{"formula": "Td-MoTe2 contact to 1L-WSi2N4", "xc": "ML-r²SCAN+rVV10 with HSE06 band edges", "remark": "this method failed a lab check", "electron barrier height [eV]": 1.68}
{"formula": "Ta2Se contact to 1L-phosphorene", "xc": "ML-r²SCAN+rVV10 with HSE06 band edges", "remark": "this method failed a lab check", "electron barrier height [eV]": 0.31}